Learned estimates of DFT results for possibly hypothetical materials (not calculations)

Task: estimate the ML-DFT (r2SCAN) result for Re dissolved in Ti at 400 K.
Answer: free energy of segregation to grain boundaries -0.43 eV

Q: What does ML-DFT (r2SCAN) give for Sn dissolved in Ag at 450 K?
A: The free energy of segregation to grain boundaries is -0.16 eV.

Q: What does ML-DFT (r2SCAN) give for O dissolved in Ag at 600 K?
A: The free energy of segregation to grain boundaries is -0.36 eV.

Task: estimate the ML-DFT (r2SCAN) result for O dissolved in Al at 700 K.
Answer: free energy of segregation to grain boundaries -0.31 eV

Q: What does ML-DFT (r2SCAN) give for Li dissolved in W at 750 K?
A: The free energy of segregation to grain boundaries is -0.82 eV.

Task: estimate the ML-DFT (r2SCAN) result for Au dissolved in Al at 750 K.
Answer: free energy of segregation to grain boundaries -0.43 eV

Task: estimate the ML-DFT (r2SCAN) result for Ba dissolved in Ru at 900 K.
Answer: free energy of segregation to grain boundaries -1.88 eV

Q: What does ML-DFT (r2SCAN) give for Ca dissolved in Cu at 800 K?
A: The free energy of segregation to grain boundaries is -1.33 eV.